We used a machine-learned model to estimate what the named method would give for every value below; these are not calculations or measurements. Some random noise has been added.

For the binding energy (neutral pair relative to its separate neutral parts, positive if bound) of Si2N2O with the Mn_i defect sitting right next to an extra Au atom between lattice sites, ML-predicted HSE06 yields 2.9 eV.
Checked the ML-predicted HSE06 binding energy for a single S atom replacing O and the F_O substitutional defect side by side in anatase TiO2 (remark: all defects neutral) and got 0.58 eV.
With exchange and correlation described by ML-predicted HSE06, the neutral-state binding energy for the Nb_Si substitutional defect next to substitutional Br on the C site in SiC (F-43m) is 0.12 eV.
Question: For a single Zn vacancy with the Zr_i defect as its nearest neighbour in wurtzite ZnO, what is the neutral-pair binding energy in ML-predicted HSE06? Answer: about 7.9 eV.
According to ML-predicted HSE06, the defect-pair binding energy for the first-neighbour pair formed by the Si_Sb substitutional defect and an interstitial Ag atom in zinc-blende GaSb (remark: all defects neutral) equals 0.7 eV.
The binding energy (energy released when two neutral defects form a neutral pair) that ML-predicted HSE06 assigns to a single F atom replacing O and the Fe_Be substitutional defect side by side in BeO (P63mc) is 1.21 eV.
The entry for litharge-type SnO with an extra W atom between lattice sites sitting right next to the Zn interstitial (remark: all defects neutral) records the ML-predicted HSE06 binding energy as about 0.8 eV.
We consider a defect pair in GaSb (F-43m) with a single Mn interstitial next to the Ta_i defect, for which the ML-predicted HSE06 association energy (energy released on pairing, with all species neutral) is 2.00 eV.
As for the nearest-neighbour configuration of substitutional Re on the W site and substitutional Co on the W site in monolayer WSe2, the neutral complex binding energy with ML-predicted HSE06 comes out at 0.8 eV.
Note on an extra Ta atom between lattice sites and the Ba-on-B substitution in adjacent positions in the BN (P63/mmc) lattice: pair dissociation energy (energy needed to split the neutral pair into isolated neutral defects) with ML-predicted HSE06 is about 5.82 eV.
Within ML-predicted HSE06, the pairwise binding energy for a complex of Au on the Ga sublattice and a single C interstitial at nearest-neighbour separation in zinc-blende GaSb (remark: all defects neutral) comes to 0.77 eV.
Note on monolayer MoS2 containing Au substituting for Mo and the Zr adatom as nearest neighbours: pair binding strength (energy by which the neutral pair lies below its separate neutral constituents) with ML-predicted HSE06 is 5.24 eV.
Estimated defect-pair binding energy for a pair of adjacent defects in SrTiO3 comprising Si on the O sublattice and a single Si atom replacing O (remark: all defects neutral) (ML-predicted HSE06): 1.1 eV.
Q: What is the ML-predicted HSE06 pair binding strength (energy by which the neutral pair lies below its separate neutral constituents) for TiO2 (I41/amd) with As at a site normally held by O sitting right next to a single S interstitial? A: 2.09 eV.
